# Properties predicted by machine learning

Q: What does ML-DFT-HSE06 give for trigonal C35 Si37 in P3m1?
A: The predicted band gap is 1.92 eV.